props['rubidium copper trifluoride (RbCuF<sub>3</sub>)']['ML-estimated refractive index'] = '1.5'
props['YTlSe2']['ML-estimated band gap energy'] = '1.66 electron volts'
props['As<sub>2</sub>Mn']['ML-estimated enthalpy of formation ΔH_f'] = '-0.32 eV/atom'
props['AlMgSr']['ML-estimated volume per atom'] = '28.2 Å³'
props['K<sub>6</sub>Na<sub>2</sub>O<sub>16</sub>W<sub>3</sub>Y<sub>2</sub>']['ML-estimated band gap energy'] = '4.24 electron volts'
props['CaCoO<sub>5</sub>P']['ML-estimated volume modulus'] = '100 GPa'
props['Na<sub>0.5</sub>GePb<sub>1.6625</sub>Zn<sub>0.0875</sub>S<sub>4</sub>']['ML-estimated band gap energy'] = '2.05 electron volts'
props['Sm3NiInO7']['ML-estimated band gap energy'] = '3.28 electron volts'
props['Mo<sub>3</sub>Sn<sub>7</sub>Ta']['ML-estimated elastic constant C12'] = '143 GPa'
props['BaFeAlO4']['ML-estimated volume modulus'] = '75 GPa'
props['AlBO<sub>4</sub>Pt']['ML-estimated band gap energy'] = '3.30 electron volts'
props['LaNiGe4']['ML-estimated volume per atom'] = '18.74 Å³'
props['LuV<sub>2</sub>']['ML-estimated Debye temperature θ_D'] = '230 K'
props['CuSe32N8Br16']['ML-estimated thermal conductivity λ'] = '0.77 W/(m K)'
props['Ge<sub>0.78</sub>Sn<sub>0.22</sub>']['ML-estimated elastic stiffness constant C44'] = '47.2 GPa'
props['Er<sub>0.9</sub>Ho<sub>0.1</sub>']['ML-estimated linear thermal expansion coefficient'] = '8.1 10⁻⁶/K'